Approximate values: calculated results with some random noise added.

Estimated trap level Et − Ev (1+/0) for the S_{Si}–B_{Si} center in diamond cubic Si (approximate DFT-r2SCAN): 0.28 eV.
If approximate DFT-HSE06 is used for N_{i} in w-AlN, the resulting trap level Et − Ev (3+/2+) is about 0.20 eV.
As for Ti vacancy in anatase TiO2 (I41/amd) (remark: the host may rearrange around v_Ti(0)), the trap level Et − Ev (0/4−) with approximate DFT-r2SCAN comes out at about 0.9 eV.
The predicted trap level Et − Ev (2+/1+) for a vacancy of O next to a vacancy of O in rutile GeO2 (P42/mnm), using approximate DFT-r2SCAN, is 2.27 eV.
Density functional theory with approximate DFT-HSE06 puts the trap level Et − Ev (2+/1+) for the V_{Si}–Sb_{Si} center in diamond cubic Si (Fd-3m) (remark: at or just beyond a band edge in HSE06) at -0.01 eV.
If you need the trap level Et − Ev (1−/2−) for the Ti_{Si}–Al_{Si} center in beta-Si3N4 (P6_3/m), approximate DFT-HSE06 gives 4.48 eV.
The predicted trap level Et − Ev (0/2−) for O_{i} in HfO2 (Pca2_1), using approximate DFT-HSE06, is about 1.94 eV.
Approximate DFT-HSE06 predicts the trap level Et − Ev (3+/1+) for the N_{O}–C_{O} center in ferroelectric orthorhombic HfO2 to be 3.15 eV.
With approximate DFT-HSE06, the trap level Et − Ev (1−/3−) for N on O's site next to a vacancy of Sn in α-SnO (P4/nmm) is 0.25 eV.
In this work, the trap level Et − Ev (0/2−) for the Na_{Sr}–Na_{Sr} center in antiferrodistortive SrTiO3 (remark: sensitive to the host's soft mode; the perfect host can distort, which the reference lacks; the host may rearrange around Na_Sr–Na_Sr(0)) at the approximate DFT-HSE06 level is about 0.75 eV.
Turning to the Cl_{i}–Sn_{Si} center in diamond cubic Si (Fd-3m) (remark: Sn_Si–Cl_i(+1) is lower with its parts further apart), the approximate DFT-HSE06 trap level Et − Ev (1+/0) amounts to 1.14 eV.
The value we adopt for the approximate DFT-r2SCAN trap level Et − Ev (0/1−) of the Ge_{Al}–Cl_{O} center in α-Al2O3 is 6.03 eV.
Based on approximate PBE0, the trap level Et − Ev (0/1−) for Si on Hf's site next to a vacancy of O in monoclinic HfO2 (P21/c) is estimated at 5.20 eV.
Q: What is the approximate DFT-HSE06 trap level Et − Ev (2+/1+) for O_{C} in 4H-SiC (P6_3mc)? A: about 2.79 eV.
